Estimates from a network trained on simulations for real and hypothetical materials

At the ML-r2SCAN+rVV10 level, orthorhombic La₅In₂GaGeSe₁₂ [I222] shows a m_h* of 0.99 m_e.
According to ML-r2SCAN+U, triclinic Mn₃(SO₃)₃·H₂O [P1̄] has a m_h* of 11.7 m_e.
According to ML-r2SCAN+rVV10, orthorhombic CaBr₂·2H₂O [Pbcn] has a m_h* of 2.42 m_e.
At the ML-r2SCAN meta-GGA level, Ba2Cu2Te4O11Br2 [P-1] shows a m_h* of 6.9 m_e.
At the ML-r2SCAN meta-GGA level, triclinic Ba₂SrCa₆Br₂Cl₄F₁₂ [P1̄] shows a m_h* of 4.2 m_e.
According to ML-r2SCAN+rVV10, monoclinic C₁₁H₁₁IBr₂O [P2₁] has a m_h* of 6.5 m_e.
At the ML-r2SCAN+U level, Co3CuNi8Mo4O24 [Cmmm] shows a m_h* of 7.9 m_e.
According to ML-r2SCAN meta-GGA, tetragonal KNaGdTaO₅ [P4/nmm] has a m_h* of 1.81 m_e.
At the ML-r2SCAN+U level, triclinic Sc₁₄Al₂Fe₈Cu₇AgO₄₈ [P1̄] shows a m_h* of 5.8 m_e.
According to ML-r2SCAN meta-GGA, tetragonal Sr₄SiNi₂Ge₂O₁₀ [P4̄] has a m_h* of 1.58 m_e.
According to ML-HSE06 with spin-orbit coupling where it matters, averaged at 300 K, over all directions, rhombohedral sodium yttrium sulfide [R3̄m] has an average hole effective mass (HSE06) of 0.98 m_e.
According to ML-r2SCAN meta-GGA, BiAuO2 [P21/m] has a m_h* of 1.10 m_e.
At the ML-r2SCAN+rVV10 level, triclinic C₃₆H₃₀N₄ [P1̄] shows a m_h* of 5.9 m_e.
According to ML-HSE06 with spin-orbit coupling where it matters, averaged at 300 K, monoclinic LaBi₅O₉ [Cm] has an average hole effective mass (HSE06) of 2.70 m_e.
At the ML-r2SCAN meta-GGA level, monoclinic GdVO₂(HfO₃)₂ [P2₁/m] shows a m_h* of 3.3 m_e.
At the ML-r2SCAN meta-GGA level, tetragonal ZrTiSe₄ [I4₁md] shows a m_h* of 0.36 m_e.